Machine-learning estimates, not calculations

Pb (111) coating on La2SiO5 (−101) by ML-r²SCAN+rVV10 (remark: this method failed a lab check: a work of adhesion's change between two substrates) → work of separation 0.48 J/m²
P63/mmc VP (10-10) deposited on P4/nmm LaCuOS (001) by ML-r²SCAN+rVV10 (remark: this method failed a lab check: work of separation) → work of separation 1.35 J/m²
P6/mmm ZrB2 (0001) deposited on Fdd2 PtF4 (100) by ML-r²SCAN+rVV10 (remark: this method failed a lab check: work of separation) → work of separation 7.06 J/m²
Fm-3m Ir2P (100) deposited on I41/a BaMoO4 (001) by ML-r²SCAN+rVV10 (remark: this method failed a lab check: work of separation) → work of separation 1.08 J/m²
P6/mmm HfB2(0001) on P63/mmc Cd(10-10) by ML-r²SCAN+rVV10 → work of separation 3.39 J/m²
F-43m ZnTe (110) deposited on R-3m RbDyO2 (10-14) by ML-r²SCAN+rVV10 → work of separation 0.48 J/m²
P63/mmc Ti2GaN (0001) deposited on Pnma YScO3 (001) by ML-r²SCAN+rVV10 (remark: this method failed a lab check: work of separation) → work of separation 2.72 J/m²
P213 CoSi (100) deposited on P63/mmc Co (10-11) by ML-r²SCAN+rVV10 → work of separation 4.11 J/m²
P6422 TaSi2 (10-10) deposited on Fm-3m K2Se (110) by ML-r²SCAN+rVV10 (remark: this method failed a lab check: work of separation) → work of separation 1.08 J/m²
P4/mmm MnIr (112) deposited on Pm-3m YbIn (110) by ML-r²SCAN+rVV10 → work of separation 3.36 J/m²
I4/mmm In(101) on P4/mmm TaRu(111) by ML-r²SCAN+rVV10 → work of separation 3.14 J/m²
R-3 CrBr3(0001) on P63mc AlN(0001)A by ML-r²SCAN+rVV10 → work of separation 0.35 J/m²
Ba (110) coating on ReB2 (10−10) by ML-r²SCAN+rVV10 (remark: this method has passed no lab check, and failed one on pairs that react) → work of separation 2.5 J/m²
P-3m1 Er2O2Se (0001) deposited on I41/amd GdVO4 (100) by ML-r²SCAN+rVV10 → work of separation 1 J/m²
Immm V3B4 (001) deposited on I4/mcm SrS2 (001) by ML-r²SCAN+rVV10 (remark: this method failed a lab check: work of separation) → work of separation 2.85 J/m²
P63/mmc Lu (10-11) deposited on Fm-3m Al (110) by ML-r²SCAN+rVV10 → work of separation 2.58 J/m²
Pm-3m Fe4N(100) on I41md NbP(001) by ML-r²SCAN+rVV10 → work of separation 4.3 J/m²
P4/nmm ZrSiS (001) deposited on C2/m Ni3Sn4 (100) by ML-r²SCAN+rVV10 → work of separation 1.54 J/m²
I-42d CuInTe2 (110) deposited on Pnma YF3 (010) by ML-r²SCAN+rVV10 → work of separation 0.33 J/m²
P-6m2 NbN (10-12) deposited on Pm-3m FeCo (110) by ML-r²SCAN+rVV10 → work of separation 3.82 J/m²
Pm-3m KMgF3(110) on I-42m Cu2WS4(001) by ML-r²SCAN+rVV10 → work of separation 0.23 J/m²
Fm-3m GdSb (100) deposited on P63/mmc Hf (10-10) by ML-r²SCAN+rVV10 → work of separation 2.72 J/m²
Fm-3m TbTe (100) deposited on Cmcm TaB (001) by ML-r²SCAN+rVV10 → work of separation 2.02 J/m²
Pm-3m Ti3AlN (100) deposited on Fddd TiSi2 (010) by ML-r²SCAN+rVV10 → work of separation 2.76 J/m²
Ibam V6Si5 (010) deposited on Pm-3m ZrRu (110) by ML-r²SCAN+rVV10 → work of separation 4.21 J/m²
Fd-3m Y2Ti2O7 (110) deposited on Pm-3m CsCl (110) by ML-r²SCAN+rVV10 → work of separation 0.49 J/m²
P4/mmm MnAl(001) on P4/mmm Sr2Nb5O9(001) by ML-r²SCAN+rVV10 → work of separation 1.82 J/m²
Fm-3m LaSb (100) deposited on Im-3m Mo (110) by ML-r²SCAN+rVV10 → work of separation 2.36 J/m²
P4/mbm Hf3Si2 (111) deposited on P-3m1 CaI2 (0001) by ML-r²SCAN+rVV10 (remark: this method failed a lab check: work of separation) → work of separation 0.31 J/m²
Fm-3m Ni (111) deposited on Fm-3m Pb (110) by ML-r²SCAN+rVV10 → work of separation 2.3 J/m²
I4/mmm Ca4As2O(001) on P213 OsSi(100) by ML-r²SCAN+rVV10 → work of separation 2.58 J/m²
P21/c Ca3WO6 (010) deposited on Pm-3m RbAu (110) by ML-r²SCAN+rVV10 → work of separation 0.86 J/m²